{"formula": "triclinic Ag4Ca6Ir", "sg": "P-1, triclinic", "xc": "ML-r2SCAN", "phonon-limited resistivity at 300 K [μΩ cm]": 26.6}
{"formula": "monoclinic Ga4Sc5", "sg": "C2/m, monoclinic", "xc": "ML-PBEsol", "phonon-limited resistivity at 300 K [μΩ cm]": 109}
{"formula": "orthorhombic B2NbSc", "sg": "Amm2, orthorhombic", "xc": "ML-PBEsol", "phonon-limited resistivity at 300 K [μΩ cm]": 21.3}
{"formula": "tetragonal CaMn4NTb", "sg": "I422, tetragonal", "xc": "ML-r2SCAN", "phonon-limited resistivity at 300 K [μΩ cm]": 90}